Estimates for ideal, clean interfaces

ML-predicted r2SCAN+rVV10 gives a film of In (101) on Zr-terminated orthorhombic perovskite-type SrZrO₃ (101) (remark: this method failed a lab check: a work of adhesion's change between two substrates) a work of separation of 0.72 J/m².
ML-predicted r2SCAN+rVV10 gives Rh(111) on Al2SiO5(101) (andalusite structure) (remark: this method failed a lab check: a work of adhesion's change between two substrates) a work of separation of 1 J/m².
ML-predicted r2SCAN+rVV10 predicts that a rhombohedral Ga₂O₃ (10-11)/MgTe (10-10) junction has a work of separation of 1.27 J/m².
ML-predicted r2SCAN+rVV10 gives a HfRu (100)/Ru (10-10) junction a work of separation of 5.42 J/m².